Estimated by a model fitted to DFT

formula & symmetry & system & functional & remark & result \\
\hline
monoclinic zirconium dioxide & - & nearest-neighbor S$_{O}$–Be$_{i}$ pair & surrogate DFT-HSE06 & shallow levels aren't counted & transition level above valence band (0/-2) 5.06 eV \\
HZO & Pc & nearest-neighbor P$_{Zr}$–Zr$_{O}$ pair, ordered alloy structure & ML-DFT-HSE06 & shallow levels aren't counted & transition level above valence band (+3/+1) 3.55 eV \\
2H-WS2 & P63/mmc & K on W's site next to Zn on W's site & surrogate DFT-HSE06 & shallow levels aren't counted & transition level above valence band (+1/0) 0.09 eV \\
tetragonal STO & - & nearest-neighbor Al$_{Ti}$–As$_{Sr}$ pair & ML-predicted DFT-HSE06 & - & binding energy (positive if they attract) (Al_Ti(-1) + As_Sr(-1) → Al_Ti–As_Sr(-2)) 0.06 eV \\
zinc-blende GaP & F-43m & Al on Ga's site next to Re on Ga's site & ML-estimated DFT-HSE06 & shallow levels aren't counted & transition level above valence band (0/-1) 1.88 eV \\
zinc-blende ZnSe & F$\bar{4}$3m & nearest-neighbor F$_{i}$–N$_{i}$ pair & ML-DFT-HSE06 & - & binding energy (positive if they attract) (F_i(-1) + N_i(-1) → F_i–N_i(-2)) -0.11 eV \\
titanium disilicide & Fddd & Ba–vacancy pair moving on the Ti sublattice, C54 & estimated DFT-r2SCAN & - & migration barrier 3.88 eV \\
β-Ga2O3 & C2/m & interstitial Fe next to interstitial Ni & surrogate DFT-HSE06 & shallow levels aren't counted & transition level above valence band (+3/+2) 1.96 eV \\
cubic yttria & - & nearest-neighbor Ba$_{Y}$–N$_{i}$ pair & ML-DFT-HSE06 & - & binding energy (positive if they attract) (Ba_Y(-1) + N_i(-2) → Ba_Y–N_i(-3)) -0.32 eV \\
gallium arsenide & F$\bar{4}$3m & interstitial S (S$_{i}$) diffusion, zinc-blende, q = +2 & ML-estimated DFT-r2SCAN & - & migration barrier 1.07 eV \\
polar orthorhombic hafnia & Pca2$_1$ & nearest-neighbor v$_{O}$–Mn$_{i}$ pair & ML-DFT-HSE06 & shallow levels aren't counted & transition level below conduction band (+1/0) 2.03 eV \\
β-silicon nitride & P6$_3$/m & nearest-neighbor Ga$_{N}$–Mg$_{Si}$ pair & estimated DFT-HSE06 & - & binding energy (positive if they attract) (Ga_N(-1) + Mg_Si(-2) → Ga_N–Mg_Si(-3)) -1.32 eV \\